Machine-learning estimates, not calculations

beta-gallium sesquioxide, Hf dopant on a Ga site adjacent to a Te dopant on an O site
functional: ML-estimated HSE06 hybrid DFT
remark: shallow levels aren't counted
trap depth Ec − Et (3+/+): 2.87 eV

alpha-quartz silicon(IV) oxide (P3221), Be dopant on a Si site adjacent to a Te dopant on an O site
functional: estimated HSE06 hybrid DFT
remark: shallow levels aren't counted
trap depth Ec − Et (2+/+): 6.15 eV

monoclinic zirconium(IV) oxide (P21/c), C dopant on an O site adjacent to an O-on-Zr antisite
functional: surrogate HSE06 hybrid DFT
remark: shallow levels aren't counted
trap depth Ec − Et (0/2-): 1.19 eV

zinc-blende CdTe (F-43m), I on Te's site next to Re on Cd's site
functional: surrogate HSE06 hybrid DFT
remark: shallow levels aren't counted
trap depth Ec − Et (+/0): 0.14 eV

4H-carborundum, S dopant on a C site adjacent to the Na interstitial
functional: ML-HSE06 hybrid DFT
remark: shallow levels aren't counted
trap depth Ec − Et (2+/+): 1.08 eV

germanium (Ge), substitutional Cl dopant adjacent to the Cl interstitial
functional: ML-HSE06 hybrid DFT
remark: shallow levels aren't counted
trap depth Ec − Et (+/0): 0.42 eV

antiferrodistortive strontium titanium trioxide, Nb dopant on a Ti site adjacent to a Si dopant on an O site
functional: ML-predicted HSE06 hybrid DFT
remark: shallow levels aren't counted
trap depth Ec − Et (5+/3+): 1.14 eV

rutile GeO2 (P42/mnm), interstitial C next to interstitial Li
functional: ML-HSE06 hybrid DFT
remark: shallow levels aren't counted
trap depth Ec − Et (0/-): 0.05 eV

c-boron nitride, Hf dopant on a B site adjacent to a B-site vacancy
functional: ML-estimated HSE06 hybrid DFT
remark: shallow levels aren't counted
trap depth Ec − Et (+/0): 4.78 eV

CaF2 (Fm-3m), Nb on Ca's site next to P on Ca's site
functional: ML-HSE06 hybrid DFT
remark: shallow levels aren't counted
trap depth Ec − Et (3-/4-): 0.3 eV

zircon-type hafnium(IV) silicate, Zn dopant on a Hf site adjacent to the K interstitial
functional: estimated HSE06 hybrid DFT
remark: shallow levels aren't counted
trap depth Ec − Et (-/3-): 0.24 eV

monoclinic hafnium(IV) oxide, I dopant on an O site adjacent to an In dopant on a Hf site
functional: surrogate HSE06 hybrid DFT
remark: shallow levels aren't counted
trap depth Ec − Et (6+/4+): 5.29 eV

corundum (aluminum(III) oxide), In dopant on an Al site adjacent to a Zn dopant on an Al site
functional: estimated HSE06 hybrid DFT
remark: shallow levels aren't counted
trap depth Ec − Et (+/0): 7.54 eV

Si2N2O (Cmc21), vacancy of N next to interstitial Li
functional: estimated HSE06 hybrid DFT
remark: shallow levels aren't counted
trap depth Ec − Et (-/2-): 0.63 eV

rhombohedral perovskite lanthanum aluminium oxide, Na dopant on a La site adjacent to a Si dopant on a La site
functional: surrogate HSE06 hybrid DFT
remark: shallow levels aren't counted
trap depth Ec − Et (2+/+): 5.23 eV

Cu2O (Pn-3m), Ca on Cu's site next to interstitial Fe
functional: ML-HSE06 hybrid DFT
remark: shallow levels aren't counted
trap depth Ec − Et (+/0): 0.38 eV